Estimates for ideal, clean interfaces

orthorhombic Ru$_{4}$Si$_{3}$(010) on a trigonal Ni$_{2}$In$_{3}$(10-10) substrate by ML-predicted r²SCAN+rVV10 => ideal work of separation (W$_{sep}$) 2.91 J/m2
cubic LiZn(100) on a cubic FeRh(100) substrate by ML-predicted r²SCAN+rVV10 => ideal work of separation (W$_{sep}$) 3.37 J/m2
cubic LaRh$_{2}$(100) on a fcc Ag(111) substrate by ML-predicted r²SCAN+rVV10 => ideal work of separation (W$_{sep}$) 2.32 J/m2
B$_{27}$-TiB(210) on a cubic BP(100) substrate by ML-predicted r²SCAN+rVV10 (remark: this method failed a lab check: work of separation) => ideal work of separation (W$_{sep}$) 4.14 J/m2
rhombohedral Bi(0001) on a fcc Ag(111) substrate by ML-predicted r²SCAN+rVV10 => ideal work of separation (W$_{sep}$) 0.98 J/m2
cubic PtAl(100) on a delafossite PtCoO$_{2}$(0001) substrate by ML-predicted r²SCAN+rVV10 => ideal work of separation (W$_{sep}$) 4.78 J/m2
orthorhombic Ag$_{5}$SbS$_{4}$(010) on a rhombohedral RbTmS$_{2}$(10-14) substrate by ML-predicted r²SCAN+rVV10 => ideal work of separation (W$_{sep}$) 0.58 J/m2
P63/mmc Mo2GaC(0001) on I4/mmm Y2BiO2(101) by ML-predicted r²SCAN+rVV10 => ideal work of separation (W$_{sep}$) 2.24 J/m2
hexagonal Re(10-11) on a zircon-type HfSiO$_{4}$(110) substrate by ML-predicted r²SCAN+rVV10 (remark: this method failed a lab check: work of separation) => ideal work of separation (W$_{sep}$) 1.68 J/m2
Pm-3m TiRu(110) on Imma BaAg2(112) by ML-predicted r²SCAN+rVV10 => ideal work of separation (W$_{sep}$) 2.32 J/m2
rhombohedral Ni$_{3}$C(10-14) on a cubic Ir(111) substrate by ML-predicted r²SCAN+rVV10 => ideal work of separation (W$_{sep}$) 4.37 J/m2
Ir(111)/NiSi(011) (MnP type) by ML-predicted r²SCAN+rVV10 (remark: this method has passed no lab check, and failed one on pairs that react) => separation work 4.19 J/m2
Cu3Au-type PaIr$_{3}$(100) on a perovskite LaLuO$_{3}$(001) substrate by ML-predicted r²SCAN+rVV10 (remark: this method failed a lab check: work of separation) => ideal work of separation (W$_{sep}$) 1.89 J/m2
orthorhombic BaTiO$_{3}$(100) on a hexagonal CuScO$_{2}$(11-22) substrate by ML-predicted r²SCAN+rVV10 => ideal work of separation (W$_{sep}$) 2.31 J/m2
orthorhombic Pt$_{2}$Ge$_{3}$(201) on a trigonal Zr$_{5}$Te$_{6}$(11-20) substrate by ML-predicted r²SCAN+rVV10 => ideal work of separation (W$_{sep}$) 1.89 J/m2
I-43d Cu15Si4(100) on Cmc21 MoP2(010) by ML-predicted r²SCAN+rVV10 => ideal work of separation (W$_{sep}$) 2.03 J/m2